Machine-learning estimates, not calculations

Compound; System; Functional; Binding energy, neutral complex from neutral partners [eV]
diamond-cubic Ge; N replacing a Ge atom beside a Bi atom occupying a Ge site; estimated HSE06; 1.69